A (010)-oriented surface of C14H14N4O3 (#2) (from the bulk band edges) was studied in ML-r²SCAN, where its ionisation energy equals 5.22 eV.